Estimates from a network trained on simulations for known or invented materials:

ML-DFT-r2SCAN run on NaLiGe2Te3 (space group Cm) finished: bulk modulus = 25.7 GPa